Zn4OSe2S (No. 82) by ML-HSE06+D3 → predicted band gap 2.2 eV
BiAsO4 (No. 11), (101) surface, from the bulk band edges by ML-HSE06 → ionization energy 8.0 eV
Rb2YP2S7 (No. 31), (100) surface by ML-r2SCAN+rVV10 → ionization energy 5.1 eV
vanadium(110)/K-ended potassium magnesium fluoride (001) (cubic perovskite structure) interface by ML-r2SCAN+rVV10 with HSE06 band edges → electron barrier 3.0 eV